Surrogate-model predictions

Substitutional B on the Hf site with substitutional Sc on the Hf site as its nearest neighbour in monoclinic HfO2 was studied in ML-estimated HSE06 (remark: shallow levels aren't counted), where its (0/-2) level measured from the valence band maximum equals 1.33 eV.